Surrogate-model predictions

C2/m Ni3Sn4(001) on Pm-3m NbIr3(100)
functional: ML-r2SCAN+rVV10
work of separation (WoS): 3.9 J/m2

cubic SrHg(110)/rhombohedral KYS2(0001) junction
functional: ML-r2SCAN+rVV10
remark: this method failed a lab check: work of separation
work of separation (WoS): 0.46 J/m2

rhombohedral BaNiF6(11-20)/trirutile ZnSb2O6(100) junction
functional: ML-r2SCAN+rVV10
work of separation (WoS): 0.39 J/m2

Ga(010) deposited on Ti-terminated 312 MAX-type Ti3SiC2(0001)
functional: ML-r2SCAN+rVV10
remark: this method has passed no lab check, and failed one on pairs that react
interfacial cleavage energy: 3.68 J/m2